Nb2Co2AlSb in I-42d, at 300 kelvin by ML-r2SCAN => phonon frequency below which 90% of the heat is carried 179 cm⁻¹
LaMg4Ni2 in P42/mnm by ML-r2SCAN => absorption cross section per unit volume of a small sphere in water from 700 to 1350 nm 4.5 μm²/μm³
Sr2YVO6 in R3, at 300 kelvin by ML-r2SCAN => median group velocity of heat-carrying phonons 2.7 km/s
Cs2PtCl2F4 in C2/m by ML-r2SCAN+rVV10 shifted to the HSE06 gap => direct absorption onset at α = 1 μm⁻¹ 4.5 eV
Sn2OS3 in Cm, at 300 kelvin by ML-r2SCAN+rVV10 => C_v-weighted anharmonic phonon linewidth as % of frequency 1.7
LiBa2Ge3 in Fddd by ML-r2SCAN => density ρ 4.9 g cm⁻³
ordered NaGaTe0.5Se1.5 in C2, tellurium vacancy (V(Te)), Δμ at the growth limit of lowest defect ΔH_f by ML-r2SCAN+rVV10 with HSE06 band edges (remark: further charges may be stable) => E_form at the VBM (q = +1) 1.3 eV
KSn2Br5 in I4/mcm, (101) surface by ML-r2SCAN+rVV10 => estimated E_gap at the surface 2.6 eV
LaNi2SnO6 in P1 by ML-r2SCAN+U shifted to the HSE06 gap => photovoltaic efficiency limit of a 0.5 μm film from direct optical transitions 21 %
SrNiAg2 in Cmcm by ML-r2SCAN => real part of the dielectric function at 633 nm -5
AgNaSe in Pnma by ML-r2SCAN => vibrational contribution to the free energy at 600 K -228 meV per atom
beryllium selenide (BeSe) in P-3m1 by ML-r2SCAN+rVV10 shifted to the HSE06 gap => zero-frequency electronic refractive index 2.3